Estimates from a network trained on simulations for known or invented materials:

compound	space group	system	theory	remark	result
non-crystalline Zr0.38Ca0.34Si0.28O1.66	-	-	ML-r2SCAN+rVV10	a learned potential made the glass	tensile modulus 91 GPa
amorphous Ta62La20Ge18 oxide	-	-	ML-r2SCAN with HSE06's shift	a learned potential made the glass; this method failed a lab check	estimated Tauc bandgap Eg 4.90 eV
C26H32N2O8	P-1	(11-1) surface	ML-r2SCAN+rVV10	-	IP 5.53 eV
Zr(0001) on orthorhombic perovskite-type NaTaO3(010)	-	-	ML-r2SCAN+rVV10	this method failed a lab check	ideal work of separation (W_sep) 1.38 J/m2
a-Al0.7La0.3O1.5/1L MoS2 gate stack	-	-	ML-r2SCAN with hybrid band edges	a learned potential made the glass; this method failed a lab check	electron tunneling barrier 3.06 eV
Mo4AuGeN2	P-6m2	-	ML-r²SCAN	-	Drude plasma frequency 4.48 eV
β-Ga1.75In0.25O3–β-AlGa0.5In0.5O3 heterointerface, pseudomorphic on β-AlGaO3(010)	-	-	an ML model of a dielectric-dependent hybrid with spin–orbit coupling	this method failed a lab check	valence band discontinuity ΔEv (positive if higher in β-In0.25Ga1.75O3) 0.00 eV
Zn3BeTe4	P-43m	O on Te's site	ML-r2SCAN+rVV10 with HSE06 band edges	further charges may be stable	transition level ε(0/1-) measured from the VBM 1.54 eV
Sr5Sb2O10	P21	-	ML-r2SCANh	without LO-TO splitting	maximum zone-center phonon frequency (no LO-TO splitting) 740 1/cm
non-crystalline As0.66O0.23N0.11 (ρ = 1.981 g/cm³)	-	-	ML-r2SCAN+rVV10	a learned potential made the glass	formation energy per atom -0.26 eV per atom
LaLu3C3	R3c	-	ML-HSEsol	without LO-TO splitting	maximum zone-center phonon frequency (no LO-TO splitting) 619 1/cm
Ag8Ru8O27	Cm	(101) surface	ML-r²SCAN	-	E_vac − EF 5.93 eV
AgAlGe2O6	C2/c	manganese-on-aluminum substitution (Mn_Al)	ML-r2SCAN with HSE06 band edges	further charges may be stable	transition level ε(0/1-) measured from the VBM 1.99 eV
LaZr2Nb10VTe17As2	P-6m2	(20-21) surface	ML-RPBE	-	ΔE_OH* (RPBE) -1.55 eV
aluminum	I4/mmm	tungsten dissolved at low concentration	ML-r²SCAN	-	solution enthalpy referenced to the pure solute element 0.10 eV
Ga9Te8Se4	P2_1	-	ML-r2SCAN+rVV10	-	enthalpy of formation -0.46 eV per atom
non-crystalline Zn0.83P0.11La0.06O1.2	-	-	ML-r²SCAN	a learned potential made the glass	static k value 12.5
MgTe/CdSe0.375Te0.625 on MgTe(110)	-	-	ML-HSE06 with spin–orbit coupling	this method failed a lab check	conduction band discontinuity ΔEc (positive if higher in CdSe0.375Te0.625) -1.41 eV
SrPS4	P-1	-	ML-r2SCAN and r2SCAN+rVV10	-	static k value 7.7
Sr6Ca20Ni3Bi10	P-1	-	ML-r2SCAN+rVV10, quasi-harmonic to first order	-	average linear CTE at 300 K (r2SCAN) 16.1 ppm/°C
H32C23S4O3	P2	-	ML-r2SCAN+rVV10	-	effective hole mass 13.0 m_e
Zr3In/GaN(000-1) interface	-	-	ML-r²SCAN	-	areal energy density of the interface -1.76 J/m2
Ba5Bi6O18	R3	-	ML-r2SCAN+U	-	bulk modulus 101 GPa
SrCdS2	R-3m	-	ML-r²SCAN	-	me* 0.28 m_e